Surrogate-model predictions

At the ML-predicted r²SCAN+rVV10 level, hexagonal perovskite Ba<sub>5</sub>Ta<sub>4</sub>O<sub>15</sub> (0001) with a cubic Si (111) overlayer shows a work of separation of 0.37 J/m². According to ML-predicted r²SCAN+rVV10, tetragonal NiF<sub>2</sub> (100) with a rhombohedral SrZrN<sub>2</sub> (10-14) overlayer has a work of separation of 0.82 J/m². According to ML-predicted r²SCAN+rVV10, Au(001) on Ti2N(111) (anti-rutile structure) (remark: this method has passed no lab check, and failed one on pairs that react) has a work of separation of 2.86 J/m². At the ML-predicted r²SCAN+rVV10 level, cubic YSb (100) with an orthorhombic NbB (111) overlayer shows a work of separation of 2.14 J/m². At the ML-predicted r²SCAN+rVV10 level, orthorhombic Pd<sub>7</sub>Se<sub>4</sub> (010) with a fcc Pb (111) overlayer shows a work of separation of 1.95 J/m². According to ML-predicted r²SCAN+rVV10, pyroxene-type BiGaO<sub>3</sub> (001) with a hexagonal YB<sub>2</sub> (10-10) overlayer (remark: this method failed a lab check: work of separation) has a work of separation of 2.13 J/m². According to ML-predicted r²SCAN+rVV10, P63/mcm Hf5Ge3(10-10) on P21/c Sr2B2O5(001) (remark: this method failed a lab check: work of separation) has a work of separation of 1.81 J/m². According to ML-predicted r²SCAN+rVV10, Pmn21 WTe2(001) on P63/mmc Nb2AlC(0001) has a work of separation of 1.95 J/m². At the ML-predicted r²SCAN+rVV10 level, R-3m KErTe2(10-14) on Pnma Ca2Ge(100) shows a work of separation of 0.86 J/m². According to ML-predicted r²SCAN+rVV10, scheelite-type SrZnF<sub>4</sub> (001) with an anti-PbCl2-type Cs<sub>2</sub>S (100) overlayer has a work of separation of 0.33 J/m². According to ML-predicted r²SCAN+rVV10, cubic VH<sub>2</sub> (111) with an orthorhombic Ru<sub>5</sub>Si<sub>3</sub> (010) overlayer has a work of separation of 2.91 J/m². According to ML-predicted r²SCAN+rVV10, P21/m MoTe2(001) on R-3c GaF3(11-20) (remark: this method failed a lab check: work of separation) has a work of separation of 0.25 J/m².